Estimates, from a fitted model

ML-estimated Debye temperature [kelvins]
HfGeIr: 290
YAl8Ni4: 540
Ca2AlNi9: 410
Sr3In2As4: 240
Ca3Al2C3O12: 680
Ho5Cu4Pt2: 210
Nb2TiIr: 360
TiFe2V: 500